Machine-learning estimates, not calculations

With ML-predicted HSE06, we obtain for the N_i defect paired with one Sn atom in place of a host Hf atom at nearest-neighbour distance in monoclinic HfO2 (remark: shallow levels aren't counted) a ε(-1/-3) referenced to the valence band edge of 3.67 eV.